Estimated by a model fitted to DFT

Formula; Method; Remark; Work of interfacial separation [J m⁻²]
P6322 Ni3N(10-11) on Cmcm CaAg(111); surrogate r2SCAN+rVV10; -; 2.81
orthorhombic HfTe₅(010)/hexagonal TiB₂(0001) interface; surrogate r2SCAN+rVV10; -; 2.44
Pm-3m FeNi3(100) on Pmmn TaNi3(001); surrogate r2SCAN+rVV10; -; 4.49
Pnma SrNbO3(100) on R-3m NaTmS2(10-14); surrogate r2SCAN+rVV10; this method failed a lab check: work of separation; 1.71